Estimates for ideal, clean interfaces

[estimated r2SCAN+rVV10] hexagonal PdTe (10-11)/WC-type MoP (10-11) stack: work of separation = 2.24 J m-2
[estimated r2SCAN+rVV10] hexagonal TaB2 (0001)/cubic ZrMo2 (111) stack: work of separation = 6.6 J m-2